These calculated values have been blurred a little, so none is exact

When substitutional Sn on the Zn sublattice diffusing with a Zn vacancy [0] in ZnS (F-43m) (zinc-blende) is calculated with approximate HSE06, the migration barrier (in all three dimensions) is 1.39 eV.

We ran approximate HSE06 on Hf in interstitial configuration [+4] in 4H-SiC and found that its migration barrier (within the (0 0 1) plane) is 2.5 eV.

We ran approximate r2SCAN on Br in interstitial configuration in the -1 charge state in GeO2 (P3121) (α-quartz) and found that its diffusion barrier (along [0 0 1]) is 0.17 eV.

When interstitial Fe diffusion in Si3N4 (P63/m) (β-phase, charge +1, unpaired electrons: 3) is calculated with approximate HSE06, the migration barrier (along [0 0 1]) is 1.04 eV.

We ran approximate r2SCAN on the interstitial W atom in the +2 charge state in La2O3 (hexagonal) and found that its migration barrier (within the (0 0 1) plane) is 2.4 eV.

When Br interstitial, q = -1 in zircon, ZrSiO4 is calculated with approximate r2SCAN (remark: In r2SCAN a form with the displaced host atom further from the guest, or the host further rearranged, lies up to 1.1 eV below the lowest compact form), the rate-limiting migration barrier (along [0 0 1]) is 0.42 eV.

We ran approximate r2SCAN on the +6 state of Mo_i in SrTiO3 (tetragonal) (remark: In r2SCAN a form with the displaced host atom further from the guest, or the host further rearranged, lies up to 0.1 eV below the lowest compact form) and found that its activation energy for migration (in all three dimensions) is 3.3 eV.

When interstitially diffusing Ni carrying total charge +2 in bixbyite Sc2O3 (unpaired electrons: 2) is calculated with approximate r2SCAN, the migration barrier (in all three dimensions) is 2.07 eV.

We ran approximate r2SCAN on interstitial Na diffusion in TiO2 (I41/amd) (anatase, charge +1) and found that its rate-limiting migration barrier (in all three dimensions) is 0.45 eV.

We ran approximate r2SCAN on interstitial P with charge -1 in GaAs (F-43m) (zinc-blende) and found that its migration enthalpy (in all three dimensions) is 0.81 eV.

When N_O + V_O complex in the -1 charge state in MgO (Fm-3m) (rock-salt) is calculated with approximate r2SCAN, the migration energy (in all three dimensions) is 4.93 eV.

We ran approximate r2SCAN on vacancy-mediated P_Si (V_Si partner) in C54 TiSi2 and found that its migration barrier (along [1 0 0]) is 1.11 eV.